| Compound | Space group | Functional | Remark | Result |
|---|---|---|---|---|
| ScI₂Cl | C2/m, #12 | ML-r²SCAN+rVV10 | without LO-TO splitting | highest-frequency Γ mode without LO–TO splitting 300 1/cm |
| Fm-3m Pb(100) on P-3m1 HfS2(0001) | - | ML-r²SCAN+rVV10 | this method failed a lab check | work of separation 0.45 J/m^2 |